Crystal  Functional  Remark  Schottky barrier to the conduction band [eV]
Nb3B2 (100) contact to ZnTe (111)B, lattice match 2  ML-r2SCAN+rVV10 with HSE06 band edges  this method failed a lab check  1.15